Estimates for ideal, clean interfaces

Within ML-estimated r2SCAN+rVV10, P6_3/mmc Co(10-11)/C2/m SrBi2O4(100) (remark: this method failed a lab check: work of separation) is found to have an ideal work of separation of 0.69 J m-2.

I4_1/amd Mo2N(101)/P4/nmm HfSiS(001) was studied in ML-estimated r2SCAN+rVV10, where its ideal work of separation equals 1.99 J m-2.

F-43m CuI(100)/P6_3mc InN(11-20) was studied in ML-estimated r2SCAN+rVV10, where its ideal work of separation equals 0.99 J m-2.

P42/mnm MnF2(100) on F-43m CdTe(100) was studied in ML-estimated r2SCAN+rVV10, where its ideal work of separation equals 0.33 J m-2.

Within ML-estimated r2SCAN+rVV10, P-6m2 LiPd(0001)/R-3 MgTiO3(0001) (remark: this method failed a lab check: work of separation) is found to have an ideal work of separation of 2.23 J m-2.

Within ML-estimated r2SCAN+rVV10, Pa-3 PdAs2(110)/P4mm BaTiO3(100) (remark: this method failed a lab check: work of separation) is found to have an ideal work of separation of 0.67 J m-2.

Pm-3m LuPd(110)/P4mm BaTiO3(110) was studied in ML-estimated r2SCAN+rVV10 (remark: this method failed a lab check: work of separation), where its ideal work of separation equals 1.83 J m-2.

P6_3/mmc ScAl3C3(0001)/Fm-3m Na2O(111) was studied in ML-estimated r2SCAN+rVV10, where its ideal work of separation equals 2.19 J m-2.

Pm-3m HoTl(111)/Fm-3m NbN(100) was studied in ML-estimated r2SCAN+rVV10, where its ideal work of separation equals 1.85 J m-2.

I4/mmm Y2BiO2(001)/I4_1/amd YSi2(101) was studied in ML-estimated r2SCAN+rVV10, where its ideal work of separation equals 2.17 J m-2.

I4/mmm In(110)/I4_1md NbP(103) was studied in ML-estimated r2SCAN+rVV10, where its ideal work of separation equals 1.52 J m-2.

Within ML-estimated r2SCAN+rVV10, P-6m2 LiPd(10-11) on I4/mmm TiAl3(001) is found to have an ideal work of separation of 3.17 J m-2.

Within ML-estimated r2SCAN+rVV10, Pm-3m YZn(100) on Cmcm FeAl6(001) is found to have an ideal work of separation of 2.84 J m-2.

Within ML-estimated r2SCAN+rVV10, I-42d AgGaS2(101) on P42/ncm AuBr(001) is found to have an ideal work of separation of 0.22 J m-2.

Pm-3m SrMg(111)/Pnma SrY2O4(100) was studied in ML-estimated r2SCAN+rVV10 (remark: this method failed a lab check: work of separation), where its ideal work of separation equals 1.22 J m-2.

Within ML-estimated r2SCAN+rVV10, Fm-3m Ca(111)/Cmcm CaTi2O4(010) is found to have an ideal work of separation of 1.79 J m-2.

Within ML-estimated r2SCAN+rVV10, Pm-3n Nb3Au(111) on P-6m2 LiPd(0001) is found to have an ideal work of separation of 3.74 J m-2.

Within ML-estimated r2SCAN+rVV10, P4/mbm Nb3B2(110)/Pmmn Ag3Sn(021) is found to have an ideal work of separation of 2.96 J m-2.

Pm-3m ErMg(100)/P6_3/mmc SrAgP(10-10) was studied in ML-estimated r2SCAN+rVV10 (remark: this method failed a lab check: work of separation), where its ideal work of separation equals 1.77 J m-2.

Within ML-estimated r2SCAN+rVV10, Cmc21 Si2N2O(100) on P63/mmc LiO(0001) is found to have an ideal work of separation of 1.16 J m-2.

Within ML-estimated r2SCAN+rVV10, P6_3/mmc AuSn(0001)/P2_12_12_1 KAs(010) (remark: this method failed a lab check: work of separation) is found to have an ideal work of separation of 0.78 J m-2.

Within ML-estimated r2SCAN+rVV10, the Pt(001)/W2B(101) interface (remark: this method has passed no lab check, and failed one on pairs that react) is found to have an ideal work of separation of 5.69 J m-2.

Within ML-estimated r2SCAN+rVV10, Fm-3m Cu(110)/P2_1/m NbSe3(10-1) is found to have an ideal work of separation of 1.2 J m-2.

Within ML-estimated r2SCAN+rVV10, I4/mmm Pt2Si(100) on Fm-3m Pt(100) is found to have an ideal work of separation of 3.79 J m-2.

Pnma MoO3(100)/P4/nmm LaCuOSe(100) was studied in ML-estimated r2SCAN+rVV10, where its ideal work of separation equals 0.65 J m-2.

Within ML-estimated r2SCAN+rVV10, P6_3/mmc Os(0001)/P4_132 Ta3Al2C(110) is found to have an ideal work of separation of 4.86 J m-2.

Within ML-estimated r2SCAN+rVV10, P4_2/mnm MoO2(001)/Fm-3m LuN(100) (remark: this method failed a lab check: work of separation) is found to have an ideal work of separation of 2.07 J m-2.

Within ML-estimated r2SCAN+rVV10, P4_2/mmc PtS(101)/I4/mmm Ba4As2O(001) is found to have an ideal work of separation of 1.24 J m-2.

the Ta(110)/RhSi(001) interface was studied in ML-estimated r2SCAN+rVV10 (remark: this method has passed no lab check, and failed one on pairs that react), where its ideal work of separation equals 4.2 J m-2.

the CuAu(101)/KMgF3(110) interface was studied in ML-estimated r2SCAN+rVV10 (remark: this method failed a lab check: a work of adhesion's change between two substrates), where its ideal work of separation equals 0.47 J m-2.

Within ML-estimated r2SCAN+rVV10, P21/c Ca3WO6(010) on F-43m CuBr(110) is found to have an ideal work of separation of 0.89 J m-2.

Within ML-estimated r2SCAN+rVV10, Pmmn Cu3Sn(100)/P6_3/mmc Mg(10-10) is found to have an ideal work of separation of 1.68 J m-2.